{"compound": "Mn2V2O7", "space_group": "P4332", "method": "ML-HSE06", "predicted least direct gap [eV]": 2.68}
{"compound": "YMg6Ag4", "space_group": "No. 187", "method": "ML-r2SCAN", "reflectance (633 nm) [%]": 69.8}
{"compound": "Nb3C3Sb", "space_group": "No. 8", "method": "ML-r2SCAN", "Poisson ratio": 0.266}
{"compound": "Hg3BeS4", "space_group": "No. 121", "system": "S-on-Hg antisite, in the growth that favours it most", "method": "ML-r2SCAN with HSE06 band edges", "remark": "further charges may be stable", "formation energy with Fermi level at valence band top (charge +1) [eV]": 0.91}
{"compound": "Si32H24N2O2", "space_group": "No. 5", "method": "ML-r2SCAN+rVV10", "density [g/cm³]": 1.65}
{"compound": "BaBi3SbTe7", "space_group": "No. 161", "method": "an ML model of an independent-particle absorption spectrum (r2SCAN, shifted to HSE06's gap)", "refractive index at 589 nm": 5.70}
{"compound": "BaZn2(PO4)2", "space_group": "No. 14", "system": "Br substitutional on O, in the growth that favours it most", "method": "ML-r2SCAN with HSE06 band edges", "remark": "further charges may be stable", "formation energy with Fermi level at valence band top (charge 0) [eV]": 2.87}
{"compound": "YBO3", "space_group": "No. 62", "method": "ML-r2SCAN+U", "predicted least direct gap slope with log volume [eV]": -3.30}
{"compound": "GaRhS3", "space_group": "P21/m", "method": "ML-r2SCAN+rVV10", "distance to the next conduction band [eV]": 0.16}
{"compound": "Y2CaSi", "space_group": "No. 11", "method": "ML-r2SCAN", "least unscreened plasma energy over polarisations [eV]": 1.25}
{"compound": "Sc6MgSi2S14", "space_group": "No. 143", "method": "ML-r2SCAN", "electron polaron mass [m_e]": 1.56}
{"compound": "BaSc2As2", "space_group": "No. 139", "method": "ML-r2SCAN+rVV10", "interband ε2 (0.5 eV)": 12.1}